Estimates from a network trained on simulations for real and hypothetical materials.

| Formula | Symmetry | Functional | Estimated energy band gap [eV] |
|---|---|---|---|
| AgAs₂Ca₂O₈ | #110 | ML-HSE06 | 2.18 |
| BF₆NaSr | #163 | ML-HSE06 | 9.56 |
| Nb₂O₇Sn | #205 | ML-HSE06 | 5.22 |
| TiV2CuF8 | P21 | ML-HSE06 | 1.53 |